Predictions of a model fitted to DFT for real and hypothetical materials (not calculations).

According to ML-DFT-r2SCAN, La6Cu2Sn13Pd2 in Pna2_1, #33 has an rms Fermi velocity ⟨v_F²⟩^(1/2) of 4.98 ×10⁵ m/s.
According to ML-DFT-r2SCAN, CaRh4Zn6 in I-42m has an rms Fermi velocity ⟨v_F²⟩^(1/2) of 4.07 ×10⁵ m/s.
According to ML-DFT-r2SCAN, La8CoRuIr2 in P2/m, #10 has an rms Fermi velocity ⟨v_F²⟩^(1/2) of 3.24 ×10⁵ m/s.
At the ML-DFT-r2SCAN level, CaCu2As2 in I4/mmm shows an rms Fermi velocity ⟨v_F²⟩^(1/2) of 5.68 ×10⁵ m/s.
At the ML-DFT-r2SCAN level, MgPuOS in R-3m shows an rms Fermi velocity ⟨v_F²⟩^(1/2) of 1.15 ×10⁵ m/s.
According to ML-DFT-r2SCAN, SrCu2Ga4Al in R-3m, #166 has an rms Fermi velocity ⟨v_F²⟩^(1/2) of 8.7 ×10⁵ m/s.
At the ML-DFT-r2SCAN level, Ni2Ag3ZnMg4 in P-4m2, #115 shows an rms Fermi velocity ⟨v_F²⟩^(1/2) of 8.0 ×10⁵ m/s.
At the ML-DFT-r2SCAN level, Al7Sb2Te2 in Imm2, #44 shows an rms Fermi velocity ⟨v_F²⟩^(1/2) of 6.33 ×10⁵ m/s.